We used a machine-learned model to estimate what the named method would give for every value below; these are not calculations or measurements. Some random noise has been added.

The value we adopt for the ML-estimated DFT (r2SCAN) energy of segregation (dopant at the optimal interface site minus dopant in the semiconductor) of interstitial hafnium where ZrSi2 meets SiGe(110) (remark: an idealized interface) is about -3.2 eV.
If ML-estimated DFT (r2SCAN) is used for the amorphous B0.9Hf0.1O1.55/Si(100) interface with arsenic substituting for Si (remark: an idealized interface; a learned potential made the glass), the resulting segregation energy per atom (most stable interface position minus a position inside the semiconductor) is about -0.64 eV.
The ML-estimated DFT (r2SCAN) segregation energy (energy change on moving the dopant from inside the semiconductor to its most stable interface site) for an extra titanium atom between lattice sites at the buried interface of V3Si-covered Ge(110) (remark: an idealized interface) is about -2.7 eV.
The ML-estimated DFT (r2SCAN) prediction for the dopant segregation energy (best interface site relative to the semiconductor interior, negative if the interface is preferred) of the Hf5Si3/Ge(110) interface with a single nickel interstitial (remark: an idealized interface) is -2.4 eV.
In this work, the interfacial dopant segregation energy for the Mn_i defect at the junction of V3Si and Ge(100) (remark: an idealized interface) at the ML-estimated DFT (r2SCAN) level is -3.9 eV.
For a substitutional nitrogen atom at the interface of Ge(110) with an overlayer of TaGe2 (remark: an idealized interface), the interface segregation energy (referenced to the dopant inside the semiconductor, negative if the best interface site attracts it) at the ML-estimated DFT (r2SCAN) level of theory is -2.8 eV.
With exchange and correlation described by ML-estimated DFT (r2SCAN), the segregation energy (dopant energy at the best interface site minus that inside the semiconductor) for one vanadium atom in an interstitial position where TiGe2 meets Ge(111) (remark: an idealized interface) is -2.8 eV.
For a single gold interstitial at the plane of contact between amorphous SiO2 and Ge(100) (remark: an idealized interface; a learned potential made the glass), the best-site segregation energy (interface minus semiconductor interior) at the ML-estimated DFT (r2SCAN) level of theory is -2.2 eV.
The table lists the ML-estimated DFT (r2SCAN) segregation energy for the As_Ge substitutional defect at the boundary between Ge(110) and a film of Yb (fcc) (remark: an idealized interface) as about -1.60 eV.
The table lists the ML-estimated DFT (r2SCAN) segregation energy for one sulfur atom in an interstitial position at the Y2Au/Si(110) interface (remark: an idealized interface) as about -3.8 eV.
For the bulk-to-interface transfer energy (dopant energy at the best interface site minus that in the semiconductor) for the P_Si substitutional defect at the buried interface of NbCo2Ga-covered Si(100) (remark: an idealized interface), the ML-estimated DFT (r2SCAN) value is -1.1 eV.
In ML-estimated DFT (r2SCAN), the segregation energy per dopant atom associated with arsenic substituting for Si sitting between the Y2Au (relaxed from COD 2018284) film and the Si(100) surface (remark: an idealized interface) is about -1.3 eV.
With exchange and correlation described by ML-estimated DFT (r2SCAN), the interface segregation energy for an interface between CoSi2 (fluorite type) and SiGe(100) containing one beryllium atom in place of a host Si atom (remark: an idealized interface) is -0.34 eV.
With ML-estimated DFT (r2SCAN), the energy of segregation (dopant at the optimal interface site minus dopant in the semiconductor) for an extra nickel atom between lattice sites placed at the Mo3Ga-on-Si(100) interface (remark: an idealized interface) is about -1.7 eV.
Using ML-estimated DFT (r2SCAN), we find that the interface segregation energy (lowest-energy interface site minus semiconductor bulk site) for the Ni2Ge/Ge(110) heterointerface hosting the chlorine interstitial (remark: an idealized interface) is about -2.9 eV.
Property: segregation energy per atom (most stable interface position minus a position inside the semiconductor); system: one manganese atom in an interstitial position at the interface that Si(111) forms with ZrMo2 (relaxed from COD 1522745) (remark: an idealized interface); ML-estimated DFT (r2SCAN) value: -2.9 eV.
[ML-estimated DFT (r2SCAN)] The interface segregation energy (referenced to the dopant inside the semiconductor, negative if the best interface site attracts it) for one beryllium atom in place of a host Si atom where NbSi2 (CrSi2 type) meets SiGe(100) (remark: an idealized interface) is about -0.9 eV.
Q: What is the ML-estimated DFT (r2SCAN) interface segregation energy (referenced to the dopant inside the semiconductor, negative if the best interface site attracts it) for boron at a site normally held by Ge at the interface between LaIr2 (relaxed from COD 2310884) and Ge(100) (remark: an idealized interface)? A: -0.9 eV.
